Estimates from a network trained on simulations (not first-principles results)

[an ML model of a learned potential] amorphous Si62Y26Sr12 oxide: dens. = 3.33 g/cm³